Machine-learning estimates for real and hypothetical materials

[ML-r²SCAN] (116)-oriented NbNi₇ surface [I4/mmm, no. 139]: work function φ = 4.78 eV
[ML-PBEsol] (11-21)-oriented AuPd surface [P6₃/mmc, no. 194]: work function φ = 5.38 eV